Properties predicted by machine learning for real and hypothetical materials

We ran ML-DFT (r2SCAN) on the (11-22) surface of Ba5CuAs3 (P63/mcm) and found that its ionization potential is 2.63 eV. We ran ML-DFT (r2SCAN) on the (010) Bi2SbAsO8 surface (Cc) and found that its ionization potential is 6.92 eV. When the (3-2-12) surface of ZrCaO3 (R-3) is calculated with ML-r2SCAN+rVV10, the ionization potential is 5.74 eV. When the (12-31) ytterbium ferrite surface (P6/m) is calculated with ML-r2SCAN+U, the ionization potential is 5.58 eV.